Machine-learning estimates, not calculations

At the estimated r²SCAN+rVV10 level, MgTa$_{2}$O$_{6}$(100) [P4$_{2}$/mnm] with a LiZnN(110) [F$\bar{4}$3m] overlayer shows an interfacial work of separation of 0.7 J/m^2.
According to estimated r²SCAN+rVV10, Sc$_{3}$InN(111) [Pm$\bar{3}$m] with a LaTe(100) [Fm$\bar{3}$m] overlayer has an interfacial work of separation of 1.4 J/m^2.